Values estimated by a neural network.

RhO₂ deposited on GaP(110) was studied in ML-r2SCAN with HSE06 band edges (remark: this method failed a lab check), where its Ec − EF at the interface equals 1.3 eV. Sb₂Se₃(100) [Pnma] contacted by Sc₂C(011̄1) [P3̄m1] was studied in ML-r2SCAN+rVV10 with HSE06 band edges (remark: this method failed a lab check), where its Ec − EF at the interface equals 0.4 eV. Within ML-r2SCAN with HSE06 band edges, Mn incorporated on the Al sublattice in orthorhombic Al₂SiO₅ (space group Pnnm) (growth conditions giving the lowest defect formation energy) (remark: further charges may be stable) is found to have a midgap formation energy of 0.1 eV. BaY2Mg3 (space group P4/mmm) was studied in ML-r2SCAN, where its predicted band-gap energy equals 0.0 eV.